Calculated results with some random noise added

CdTe (space group F-43m), interstitial P atom with charge +1, zinc-blende / approximate HSE06 (remark: At the highest saddle the closed shell isn't the lowest electronic state) / migration barrier (in all three dimensions) 0.45 eV
zinc-blende BAs, Si_B-V_B pair carrying total charge -2 / approximate HSE06 / kinetic barrier to long-range diffusion (in all three dimensions) 3.31 eV
TiO2, Ru_i, q = +4, rutile, unpaired electrons: 2 / approximate r2SCAN (remark: r2SCAN's barrier changed by -0.53 eV from the smaller supercell to the larger, so it may not be converged in the cell's size) / diffusion barrier (within the (0 0 1) plane) 1.81 eV
fcc Ni, W_Ni–V_Ni pair / approximate r2SCAN / long-range migration barrier (in all three dimensions) 1.79 eV
In2O3, +3 state of Mo interstitial, bixbyite, unpaired electrons: 3 / approximate HSE06 (remark: At the lowest form or the saddle a carrier is only weakly bound, and spreads over much of the supercell) / migration energy (in all three dimensions) 2.55 eV
Al2O3, mobile interstitial Cl with charge -1, corundum / approximate r2SCAN (remark: In r2SCAN a form with the displaced host atom further from the guest, or the host further rearranged, lies up to 0.2 eV below the lowest compact form; The r2SCAN search in 270 sites also met a path whose top is at only about 0.8 eV) / migration energy (in all three dimensions) 1.55 eV
rutile GeO2, 0 state of S_O with a neighbouring V_O / approximate HSE06 / migration enthalpy (in all three dimensions) 3.9 eV
YF3, interstitial Ga atom [+1], orthorhombic / approximate r2SCAN / migration barrier (along [0 1 0]) 0.69 eV
HfZrO4 (space group Pc), Ag(i) in charge state +1, ordered ferroelectric / approximate r2SCAN / activation energy for migration (along [1 0 0]) 1.11 eV
WSe2 (space group P63/mmc), mobile interstitial Sn in the +2 charge state, bulk 2H / approximate r2SCAN (remark: r2SCAN's barrier changed by -0.26 eV from the smaller supercell to the larger, so it may not be converged in the cell's size) / rate-limiting migration barrier (within the (0 0 1) plane) 1.43 eV
Sc2O3 (space group Ia-3), O-site F with an adjacent O vacancy in the +3 charge state, bixbyite / approximate r2SCAN (remark: The guest and the vacancy have formal charges of one sign, so they may repel, and be kept together only by the definition) / rate-limiting migration barrier (in all three dimensions) 0.73 eV
BN (space group F-43m), Si migration by the interstitial mechanism, zinc-blende, charge +2 / approximate HSE06 / migration enthalpy (in all three dimensions) 4.47 eV
ZnO, interstitially diffusing Ti, q = +4, wurtzite / approximate r2SCAN (remark: In r2SCAN a form with the displaced host atom further from the guest, or the host further rearranged, lies up to 0.5 eV below the lowest compact form) / diffusion barrier (within the (0 0 1) plane) 0.88 eV
TiC, C-site N with an adjacent C vacancy, rock-salt / approximate r2SCAN / migration enthalpy (in all three dimensions) 4.23 eV
HfSiO4 (space group I41/amd), vacancy-mediated F diffusion, zircon-type, on O's site, paired with a vacancy of O, charge +3 / approximate r2SCAN (remark: The guest and the vacancy have formal charges of one sign, so they may repel, and be kept together only by the definition; The r2SCAN search in 324 sites also met a path whose top is at only about 1.7 eV) / rate-limiting migration barrier (in all three dimensions) 2.4 eV
AlN, interstitial Ru carrying total charge +2, wurtzite / approximate HSE06 / energy barrier for diffusion (excluding formation) (within the (0 0 1) plane) 3.5 eV